Machine-learning estimates for possibly hypothetical materials

MnZn3Ni8P8 [P-3m1]
functional: ML-r2SCAN
plasma frequency ω_p: 3.30 eV

GaIrNiNb [I-4m2]
functional: ML-r2SCAN
plasma frequency ω_p: 1.66 eV

Ir2Mo [C2/c]
functional: ML-r2SCAN
plasma frequency ω_p: 5.04 eV

CoLa2N [Immm]
functional: ML-r2SCAN+rVV10
plasma frequency ω_p: 2.66 eV

Sn3Mg5 [Cmmm]
functional: ML-r2SCAN
plasma frequency ω_p: 5.77 eV

CrMo4Si3 [I4/mcm]
functional: ML-r2SCAN
plasma frequency ω_p: 2.52 eV

Au5WPd6Ga5ZnF6 [Cmmm]
functional: ML-r2SCAN
plasma frequency ω_p: 3.36 eV

Zn2SnN3 [Cmc21]
functional: ML-r2SCAN
r2SCAN plasma frequency: 2.67 eV

Pd2PtSi [P4/mmm]
functional: ML-r2SCAN
plasma frequency ω_p: 2.51 eV

Y4CTe2 [P-1]
functional: ML-r2SCAN
plasma frequency ω_p: 1.92 eV

Ca15Hf2Mg3Cu4 [I4/mmm]
functional: ML-r2SCAN
plasma frequency ω_p: 1.91 eV

Au2Mo8V10Al [Pbca]
functional: ML-r2SCAN
plasma frequency ω_p: 2.96 eV

Ca3Pd4Ga2 [C2/m]
functional: ML-r2SCAN
plasma frequency ω_p: 4.52 eV

Mg5ZnBPd10 [C2/m]
functional: ML-r2SCAN
plasma frequency ω_p: 4.52 eV

BiGa2Sr6 [Immm]
functional: ML-r2SCAN
plasma frequency ω_p: 1.55 eV

BeEu2BaO5 [Immm]
functional: ML-r2SCAN+U
plasma frequency ω_p: 0.62 eV